Neural-network predictions

NbCu6Ge6P3 (P-3m1) was studied in ML-r²SCAN, where its intrinsic resistivity at 300 K equals 29.7 micro-ohm cm. The In_Sr defect in Sr3In2O6 (No. 139) was studied in ML-DD-RSH-CAM (remark: further charges may be stable), where its (0/+) level relative to the valence band maximum equals 3.53 eV. 1L-ZrSe2 supported on VSe2 was studied in ML-r2SCAN+rVV10, where its energy per unit area to separate the interface into unrelaxed slabs equals 0.27 J/m². Within ML-r2SCAN+rVV10, Tl2SnThCl8 (No. 2) is found to have a conduction-band effective mass of 4.8 mₑ. Within ML-r2SCAN+rVV10, an isolated Ni solute atom in Bi (elemental bismuth) (No. 166) is found to have an E_sol relative to the pure solute element of 1.80 eV. Cd2Sn2SbP3 (No. 5) (at 300 K) was studied in ML-r2SCAN+rVV10, where its kL (no isotope scattering) equals 8.5 W m-1 K-1. Within ML-r2SCAN+U, Ba and Y on each other's sites in Ba2YAl3O8 (P4/mmm) (charge: 0) is found to have a site-exchange energy for two neighboring atoms of 1.76 eV. Within ML-r²SCAN, the (11-20) facet of LaSn6S8 (No. 148) is found to have an OH adsorption energy (r2SCAN) of -0.12 eV. a-Ge3As7 was studied in ML-HSE (remark: a learned potential made the glass), where its estimated electronic band gap ignoring tail states equals 1.63 eV. The (1 3 0) facet of Y5In2Ge2 (No. 64) was studied in ML-r²SCAN, where its surface energy σ equals 1.10 J/m². Within ML-r2SCAN+rVV10, the cubic TiIr3(100)/rhombohedral BaSnF6(11-20) interface (remark: this method failed a lab check) is found to have an ideal work of separation of 1.32 J/m². tetragonal ThOS(001) grown on hexagonal BN(0001) was studied in ML-r2SCAN+rVV10 with HSE06 band edges, where its valence band step from BN to ThOS equals -0.14 eV.